Estimates from a network trained on simulations for materials that may not exist (not calculations):

With an ML model of a learned potential, we obtain for GaGeAsTeSe glass (atomic ratio Ga:Ge:As:Te:Se = 12:9:33:40:6) a density (d) of 5.1 g/cm³.
With ML-r2SCAN, we obtain for BaNaAl₂Ag₂Ge₄ in No. 2 a rigidity modulus of 28 GPa.
With ML-r2SCAN, we obtain for Si₂₀.₁Mg₁₄B₉.₆O₃₂.₁N₂₄.₂ glass (remark: a learned potential made the glass) a static dielectric constant of 8.
Calculations on Ge on Mg's site in Ba2MgC6O6N6 in R-3 with ML-r²SCAN with HSE06 band edges (remark: further charges may be stable) yield a (+/0) level relative to the valence band maximum of 2.6 eV.
With ML-r2SCAN, we obtain for TlAsN₂ in No. 122 a formation energy from the elements of 0.3 eV/atom.
Calculations on Ba₂CaInAs₃ in No. 58 with ML-r²SCAN+rVV10 yield an effective mass of a hole (m*h) of 0.5 m₀.
Calculations on a TiSi₂(010) [Cmcm]/ZrO₂(001) [P4₂/nmc] junction with ML-r²SCAN+rVV10 (remark: this method failed a lab check) yield a work per unit area to separate the interface into two free surfaces of 2.1 J/m².
With ML-r2SCAN, we obtain for gallium(III) telluride (Ga₂Te₃) in No. 169 a formation energy from the elements of -0.4 eV/atom.